The numbers that follow are not calculations or measurements: all are machine-learned estimates of what the specified method would give. Some random noise has been added.

Method: ML-estimated DFT-HSE06; property: binding energy (positive if they attract) (between neutral defects); structure: a pair made of substitutional Al on the Y site and substitutional vanadium on the Y site in cubic Y2O3; value: 1.4 eV.
In this work, the trapping energy (energy released when the neutral cluster binds one more neutral interstitial) for interstitial ruthenium trapped by the Al4V cluster in diamond-cubic Ge (Fd-3m) at the ML-estimated DFT-HSE06 level is 2.44 eV.
Entry for the bismuth(0001)/cobalt disilicide (111) junction incorporating carbon at 4.1 atoms per nm² (remark: this method has passed no lab check, and failed one on pairs that react): ML-estimated r2SCAN+rVV10 relaxed separation work = 0.7 J/m2.
The ML-estimated DFT-HSE06 value of the binding energy (positive if they attract) (between neutral defects) for the complex formed by Pd on the Ge site and Co in an interstitial position in zinc-blende Si₀.₅Ge₀.₅ (long-range-ordered alloy) is about 1.36 eV.
At the ML-estimated DFT-r2SCAN level, the film-substrate work of separation (including relaxation, with the impurity remaining on the surface where it is more stable) for a film of CuZn(110) on molybdenum diboride (011̄2) with 0.56 ML of fluorine at the interface (remark: not checked against measurements) is about 0.3 J/m2.
Note on the W interstitial neighboring As-site Te in cubic boron monoarsenide (F-43m): E_bind (neutral defects, positive = bound) with ML-estimated DFT-HSE06 is -0.5 eV.
